BaRb2Cl6 in Fmm2 by ML-r2SCAN+rVV10 → estimated band gap 2.95 eV
Zr6Sc2O7 in Fm-3m by ML-r²SCAN → shear modulus 106 GPa
ordered CaTe0.2S0.8 in I4/m by ML-r2SCAN and r2SCAN+rVV10 → electronic permittivity 4.91
amorphous W45Fe19B36 by ML-r²SCAN (remark: a learned potential made the glass) → density 14.09 g/cm³
Ir(001) on MoN-ended MoN(11−20) (δ-MoN structure) by ML-r2SCAN+rVV10 (remark: this method failed a lab check) → work of separation 4.68 J/m²
MgInO5P in P-1 by ML-r²SCAN → bulk modulus 111 GPa
Sn2Ta2ZrSr3O12 in P1 by ML-r2SCAN+rVV10 → hole mass 1.26 m_e
WCdHf2 in P63/mmc by ML-r²SCAN → phonon-limited resistivity at 300 K 26.6 μΩ cm
Mo12ZrLu6EuO48 in P1 by ML-HSE → estimated band gap 1.09 eV
BiY3O3 in C2/m, Ti_Y defect by ML-r2SCAN with HSE06 band edges (remark: further charges may be stable) → transition level above valence band (+1/0) 0.01 eV
Cr2Al2RbCsO7 in C2 by ML-r²SCAN → mean electron mass 5.2 m_e
tetragonal AlInP2 (001) [zincblende (100)]/tetragonal tellurium dioxide (110) by ML-r2SCAN+rVV10 (remark: this method failed a lab check) → work of separation 1.01 J/m²
cubic HoTl (100)/tetragonal lanthanum copper oxyselenide (102) by ML-r2SCAN+rVV10 with HSE06 band edges (remark: this method failed a lab check; 4f levels left out) → electron barrier 0.84 eV
Ga2AsP (110) contacted by HfW2 by ML-r²SCAN → interface energy 0.50 J/m²
Bi2PoTeS in P21/m by ML-r2SCAN+D4 → shear modulus 14.1 GPa
V3Rh on InGaP2(001) by ML-r²SCAN → interface energy 0.24 J/m²